Estimates for ideal, clean interfaces

cubic GeTe(100) with a HfSiS(001) overlayer was studied in surrogate r²SCAN+rVV10 (remark: this method failed a lab check: work of separation), where its work of separation equals 0.3 J/m². Within surrogate r²SCAN+rVV10, Cmcm TiSi2(010) on P4/mmm K2PdCl4(201) (remark: this method failed a lab check: work of separation) is found to have a work of separation of 1.4 J/m². Within surrogate r²SCAN+rVV10, Sc5Ge3(0001) with a TaB2(0001) overlayer is found to have a work of separation of 3.8 J/m². Within surrogate r²SCAN+rVV10, I4/mmm Pt2Si(112) on Cmcm HfSi2(021) is found to have a work of separation of 2.8 J/m². R-3m CdCl2(0001) on Fm-3m CaF2(111) was studied in surrogate r²SCAN+rVV10, where its work of separation equals 0.3 J/m². Pm-3n Nb3Ge(100) on Pnma Ru2Si(010) was studied in surrogate r²SCAN+rVV10, where its work of separation equals 4.2 J/m². Within surrogate r²SCAN+rVV10, orthorhombic BaTiO3(010) with a FeSe2(010) overlayer is found to have a work of separation of 0.5 J/m². Within surrogate r²SCAN+rVV10, P21/m Bi2In4S9(100) on R-3m NaErS2(10-14) is found to have a work of separation of 0.5 J/m². P-3m1 Nd2O2Se(01-11) on I-42d CuGaS2(101) was studied in surrogate r²SCAN+rVV10, where its work of separation equals 0.7 J/m². Sr2Nb2O7(010) with a Pd2B(010) overlayer was studied in surrogate r²SCAN+rVV10 (remark: this method failed a lab check: work of separation), where its work of separation equals 0.8 J/m². Within surrogate r²SCAN+rVV10, Fm-3m HfN(100) on Pm-3m ScAl3(100) is found to have a work of separation of 1.9 J/m². Within surrogate r²SCAN+rVV10, SrSb2O6(11-20) with a HgF2(111) overlayer is found to have a work of separation of 1.8 J/m². Au(100) with a Ga(001) overlayer was studied in surrogate r²SCAN+rVV10, where its work of separation equals 2 J/m². Within surrogate r²SCAN+rVV10, YGa2(0001) with an Ag(100) overlayer is found to have a work of separation of 2.2 J/m². a Re(0001)/ThO2(110) (fluorite structure) stack was studied in surrogate r²SCAN+rVV10 (remark: this method failed a lab check: a work of adhesion's change between two substrates), where its work of separation equals 1.3 J/m². TlSbTe2(10-14) with a RbCaF3(110) overlayer was studied in surrogate r²SCAN+rVV10, where its work of separation equals 0.4 J/m².